Neither calculated nor measured, every value below is a machine-learned model's estimate of what the named method would find. Some random noise has been added.

In ML-predicted HSE06 hybrid DFT, the E_bind (positive = bound) for neutral pair from neutral constituents associated with interstitial Ta next to interstitial Zr in rhombohedral LaAlO3 (R-3c) is 2.2 eV.
If ML-predicted HSE06 hybrid DFT is used for the Ca vacancy neighboring Ge incorporated on the Ca sublattice in fluorite CaF2, the resulting pairing energy for neutral pair from neutral constituents (isolated defects minus complex) is about 6.9 eV.
As for Au on B's site next to Si on N's site in h-BN (P63/mmc), the binding energy (positive if they attract) (between neutral defects) with ML-predicted HSE06 hybrid DFT comes out at about 5.0 eV.
The ML-predicted HSE06 hybrid DFT number for the pairwise binding energy of nitrogen substituting for S and an adsorbed molybdenum atom on neighbouring sites in 1L-MoS2 (remark: all defects neutral) is 2.4 eV.
Based on ML-predicted HSE06 hybrid DFT, the binding energy of the complex (> 0 is attractive) for neutral defects for the tellurium–bismuth complex (TeSe–BiSe) in zinc-blende ZnSe is estimated at 0.2 eV.
[ML-predicted HSE06 hybrid DFT] The binding energy (positive if they attract) (between neutral defects) for Bi on In's site next to interstitial Sc in CuAu-I ordered InGaAs2 (P-4m2, an ordered alloy) is 0.6 eV.
The table lists the ML-predicted HSE06 hybrid DFT pair binding strength (energy by which the neutral pair lies below its separate neutral constituents) for a pair of adjacent defects in 1L-WSe2 comprising a single boron atom replacing W and the chromium adatom as 4.07 eV.
The E_bind (positive means attraction) for neutral pair from neutral constituents that ML-predicted HSE06 hybrid DFT assigns to O in an interstitial position paired with Ag in an interstitial position in ZB InP is 0.7 eV.
Modelling the V_{O}–Bi_{O} complex in beta-Ga2O3 with ML-predicted HSE06 hybrid DFT, one finds that the binding energy (positive if they attract) (between neutral defects) is 1.8 eV.
The ML-predicted HSE06 hybrid DFT functional places the binding energy (positive = bound) for neutral pair from neutral constituents for a W–Sc defect pair (W<sub>i</sub>–Sc<sub>Al</sub>) in B3 aluminum arsenide at 0.5 eV.
Method: ML-predicted HSE06 hybrid DFT; property: binding energy (positive if they attract) (between neutral defects); structure: the complex formed by arsenic on the zinc site and a zinc vacancy in zincblende ZnSe; value: about 3.13 eV.
ML-predicted HSE06 hybrid DFT predicts the binding energy Eb (positive means attraction) for neutral defects for interstitial Au next to interstitial S in alpha-SnO (P4/nmm) to be 0.5 eV.
The ML-predicted HSE06 hybrid DFT functional places the pair binding energy (energy of the isolated neutral defects minus that of the neutral pair) for the first-neighbour pair formed by substitutional molybdenum on the W site and one scandium atom adsorbed on the sheet in 1L-WS2 at 2.2 eV.
ML-predicted HSE06 hybrid DFT puts the defect-defect binding energy for the first-neighbour pair formed by one iron atom in place of a host W atom and an added chromium atom on top of the layer in 1L-WS2 (remark: all defects neutral) at about 3.9 eV.
For the zirconium-palladium pair (Zr(i)–Pd(Mo)) in molybdenite (MoS2) (P63/mmc), ML-predicted HSE06 hybrid DFT gives the binding energy Eb (neutral pair from neutral constituents, > 0 is attractive) as 1.94 eV.
ML-predicted HSE06 hybrid DFT binding energy (neutral pair from neutral constituents, positive means attraction) for Al on Zn's site next to P on Se's site in zinc-blende ZnSe (F-43m): 2.89 eV.
The value we adopt for the ML-predicted HSE06 hybrid DFT binding energy of the complex (neutral pair from neutral constituents, > 0 is attractive) of interstitial Al next to interstitial Cu in HfO2 (Pca21) is about -0.04 eV.
